| Crystal | Symmetry | System | Method | Remark | Result |
|---|---|---|---|---|---|
| TaS4 | C2/c, monoclinic | P substituting for S (P_S), growth conditions most conducive to defect formation | ML-r²SCAN+rVV10 with HSE06 band edges | further charges may be stable | formation energy for EF in the middle of the band gap 1.96 eV |
| CrRuBr2F2 | P-3 | - | ML-HSE06+D3 | - | formation energy per atom -1.39 eV/atom |
| Cs2Na3Li9S7 | R3 | S on Cs's site | ML-DFT-HSE06 | further charges may be stable | charge-state transition level (0/-1) referenced to the VBM 1.29 eV |
| Pnma Cd2GeAs4(100) on Fm-3m PbTe(110) | - | - | ML-r²SCAN+rVV10 with HSE06 band edges | - | VBO (Cd2GeAs4 − PbTe) 0.19 eV |
| crystalline Os3Ru on alumina, with 4.5 O/nm² at the interface | - | - | ML-DFT-r2SCAN | a learned potential made the glass | unrelaxed interfacial separation energy per unit area 1.42 J m⁻² |
| MnPd2Rh2 | P4/m, tetragonal | - | ML-DFT-r2SCAN | - | B0 191 GPa |
| Pnnm OsSb2(110) on Pnma YAlO3(110), fit 2 | - | - | ML-r²SCAN+rVV10 | this method failed a lab check | ideal work of separation 0.77 J m⁻² |
| Sr8Mg5V3O24 | P-1 | - | ML-r²SCAN+U | - | B0 119 GPa |
| UNI | P4/nmm | (001) surface, from the bulk band edges | ML-DFT-r2SCAN | - | IP 4.60 eV |
| orthorhombic AlGaN2(010) [wurtzite (10-10)]/orthorhombic nickel monosilicide (011) stack | - | - | ML-r²SCAN+rVV10 | this method failed a lab check | ideal work of separation 2.60 J m⁻² |
| crystalline MoOs on alumina, with 4.5 O/nm² at the interface | - | - | ML-DFT-r2SCAN | a learned potential made the glass; this method failed a lab check | effective gate work function φm,eff 4.92 eV |
| amorphous (Ga2O3)0.346(Al2O3)0.228(SrO)0.425 | - | - | an ML model of a learned potential | - | mass density ρm 3.87 g/cm3 |